# Surrogate-model predictions (not first-principles results)

Calculations on Ga4TeSe3 in P6_3mc with ML-DD-r2SCANH with spin-orbit coupling yield a predicted band gap of 1.63 eV.

Calculations on As2Si3O9 in P6_3/m with ML-HSE06+D3 yield a predicted band gap of 6.33 eV.